Surrogate-model predictions

{"formula": "cubic PbF2(110) deposited on orthorhombic CsS(101)", "xc": "ML-r2SCAN+rVV10", "work of separation [J/m²]": 0.42}